Surrogate-model predictions

quartz (SiO2) in P3221, first-neighbour pair formed by the Ga-on-Si substitution and Cu at a site normally held by Si | ML-estimated HSE06 (remark: shallow levels aren't counted) | ε(-2/-3) − E_V: 4.53 eV
β-Si3N4, B-on-Si substitution paired with a single Zr atom replacing Si at nearest-neighbour distance | ML-estimated HSE06 (remark: shallow levels aren't counted) | E(-2/-3) − E_VBM: 5.59 eV